* Cs₂Pb₂Se₃ in I2₁3, temperature: 300 K: ML-r²SCAN+rVV10 isotopically pure lattice thermal conductivity 0.4 W/(m K)
* AgAu₂CuSi₂Te₈Zn₂ in P4̄, temperature: 300: ML-r2SCAN mean lattice thermal conductivity with one isotope of each element at 300 K by the Boltzmann equation in r2SCAN 0.4 W/(m K)
* CaCd2ZnSe4 in I-4: ML-r²SCAN+rVV10 mean lattice thermal conductivity with one isotope of each element at 300 K by the Boltzmann equation in r2SCAN 1.9 W/(m K)
* ordered CdTe₀.₅S₀.₅ in P4̄m2, temperature: 300 K: ML-r2SCAN isotopically pure lattice thermal conductivity 4 W/(m K)
* ordered MnSe₀.₅S₀.₅ in Pnma, temperature: 300: ML-r²SCAN+rVV10 mean lattice thermal conductivity with one isotope of each element at 300 K by the Boltzmann equation in r2SCAN 1.8 W/(m K)
* Y2GeS5 in P21/c: ML-r2SCAN mean lattice thermal conductivity with one isotope of each element at 300 K by the Boltzmann equation in r2SCAN 1.4 W/(m K)
* AlCa₂GaSe₅ in P3₂21, temperature: 300 K: ML-r²SCAN+rVV10 isotopically pure lattice thermal conductivity 1.0 W/(m K)
* ordered Mg₀.₄Hg₀.₂Zn₀.₄Se in C2, temperature: 300: ML-r²SCAN+rVV10 mean lattice thermal conductivity with one isotope of each element at 300 K by the Boltzmann equation in r2SCAN 2.2 W/(m K)
* InAs2AuSe2S3 in P21/c, temperature: 300: ML-r2SCAN mean lattice thermal conductivity with one isotope of each element at 300 K by the Boltzmann equation in r2SCAN 1.0 W/(m K)
* Cs₃Ga₄In₅ in I4̄m2: ML-r2SCAN mean lattice thermal conductivity with one isotope of each element at 300 K by the Boltzmann equation in r2SCAN 0.8 W/(m K)
* O₈Se₁₂Sn₅Zn₁₀ in Cmmm, temperature: 300 K: ML-r2SCAN isotopically pure lattice thermal conductivity 3.2 W/(m K)
* Hf₂Ho₂Te₇ in Fd3̄m: ML-r2SCAN mean lattice thermal conductivity with one isotope of each element at 300 K by the Boltzmann equation in r2SCAN 0.8 W/(m K)
* BaN₁₄Ta₈ in Pbam: ML-r2SCAN mean lattice thermal conductivity with one isotope of each element at 300 K by the Boltzmann equation in r2SCAN 3.1 W/(m K)
* Be2AsN3 in Cc, temperature: 300: ML-r2SCAN mean lattice thermal conductivity with one isotope of each element at 300 K by the Boltzmann equation in r2SCAN 87 W/(m K)
* Zn2Sn2GeSbAs5 in P21/c, at 300 K: ML-r²SCAN+rVV10 isotopically pure lattice thermal conductivity 5 W/(m K)
* B₂O₆TaV in C2/c, temperature: 300 K: ML-r²SCAN+U isotopically pure lattice thermal conductivity 17 W/(m K)